Estimates from a network trained on simulations for known or invented materials (not simulated directly)

| Compound | Space group | Case | Method | Result |
|---|---|---|---|---|
| HoBRhF9 | P-3c1 | at 300 K | ML-r²SCAN | four-phonon percentage of the total scattering rate of heat-carrying phonons 24.8 |
| tetragonal ScMnSn4Sb | I4/mmm, no. 139 | - | ML-r²SCAN | interband ε2 at 1.25 eV 44.3 |